# Learned estimates of DFT results for real and hypothetical materials (not simulated directly)

Calculations on Rb2Li2RhO4 (C2/m) with ML-DFT-r2SCAN yield a shear elastic modulus of 27.3 GPa. Calculations on tetragonal Pd6SnTe2 (I-4m2) with ML-DFT-r2SCAN yield a shear elastic modulus of 28.4 GPa.